Machine-learning estimates, not calculations

Formula, System, Functional, Binding energy in the neutral charge state [eV]
4H-SiC, single S atom replacing Si and Ca at a site normally held by C on neighbouring sites, ML-predicted HSE06, 4.36